Machine-learning estimates, not calculations

1. WSi-terminated W5Si3(110) covered by Cu3Au(111): ML-r²SCAN+rVV10 (remark: this method has passed no lab check, and failed one on pairs that react) work of separation 3.69 J/m²
2. TiAl(101)/RuSb2(101) stack: ML-r²SCAN+rVV10 (remark: this method failed a lab check: work of separation) work of separation 2.73 J/m²
3. Fe(110)/TbAs(100) stack: ML-r²SCAN+rVV10 work of separation 2.32 J/m²
4. bcc W(100)/tetragonal HfO2(101) stack: ML-r²SCAN+rVV10 (remark: this method failed a lab check: work of separation) work of separation 2.67 J/m²
5. hexagonal CdS(10-10)/RbLuS2(0001) stack: ML-r²SCAN+rVV10 work of separation 0.34 J/m²
6. P63/mmc MnTe(10-12) on P-3m1 CaMg2Bi2(0001): ML-r²SCAN+rVV10 work of separation 0.66 J/m²
7. Co2AlSi2(01-11)/KNbO3(100) stack: ML-r²SCAN+rVV10 (remark: this method failed a lab check: work of separation) work of separation 0.55 J/m²
8. BaO(100)/BiCuS2(001) stack: ML-r²SCAN+rVV10 work of separation 0.64 J/m²
9. Zr3AlN(010)/LaNi2(111) stack: ML-r²SCAN+rVV10 work of separation 3 J/m²
10. TiGa3(112)/YIr2(110) stack: ML-r²SCAN+rVV10 work of separation 3.75 J/m²
11. Pnma LaYO3(110) on R-3m B6As(0001): ML-r²SCAN+rVV10 work of separation 2.79 J/m²
12. SnO2(100)/LiC(101) stack: ML-r²SCAN+rVV10 work of separation 0.87 J/m²
13. TmMg(110)/HfN(100) stack: ML-r²SCAN+rVV10 work of separation 2.36 J/m²
14. R-3m RbSmS2(11-20) on Fm-3m RbF(100): ML-r²SCAN+rVV10 work of separation 0.45 J/m²
15. Pa-3 SrN2O6(110) on Cc Cu2SiSe3(010): ML-r²SCAN+rVV10 work of separation 0.38 J/m²
16. ThS2(001)/Na3OCl(100) stack: ML-r²SCAN+rVV10 work of separation 1.53 J/m²
17. RuSe2(100)/tetragonal GeO2(110) stack: ML-r²SCAN+rVV10 work of separation 0.92 J/m²
18. Zr2Si(001)/VB(010) stack: ML-r²SCAN+rVV10 work of separation 5.44 J/m²
19. corundum-type Ga2O3(11−20) covered by Ca(111): ML-r²SCAN+rVV10 (remark: this method failed a lab check: a work of adhesion's change between two substrates) work of separation 3 J/m²
20. F-43m YPtSb(110) on P3221 CaIr2P2(10-10): ML-r²SCAN+rVV10 work of separation 1.89 J/m²
21. Pm-3m ZrIr3(111) on P63/mmc PdTe(0001): ML-r²SCAN+rVV10 work of separation 2.94 J/m²
22. Pd(111)/OsSi(110) stack: ML-r²SCAN+rVV10 (remark: this method failed a lab check: work of separation) work of separation 4.23 J/m²
23. Y2Ti2O7(100)/tetragonal ZrO2(001) stack: ML-r²SCAN+rVV10 work of separation 2.05 J/m²
24. Cu3TaS4(110)/CuGaS2(110) stack: ML-r²SCAN+rVV10 work of separation 0.78 J/m²